Within ML-r2SCAN+rVV10 with HSE06 band edges, a cubic CrN (100)/cubic Si (100) heterostructure, lattice match 2 is found to have a valence offset (film less substrate) of -0.65 eV.

Within an ML model of a learned potential, amorphous Mg47Se46Ta7 oxide is found to have a density of 3.87 g/cm³.

Ni$_{6}$AlGe [Fm$\bar{3}$m, #225] was studied in ML-DFT (r2SCAN), where its plasma frequency equals 2.83 eV.

Within ML-DFT (r2SCAN), the (103) face of BaYGa [I4mm, #107] is found to have a work function of 2.67 eV.